Machine-learning estimates, not calculations

Within estimated DFT-HSE06, a Mnᵢ-Si_Zr pair in baddeleyite (ZrO₂) (remark: shallow levels aren't counted) is found to have an ε(0/+) − E_v of 3.68 eV.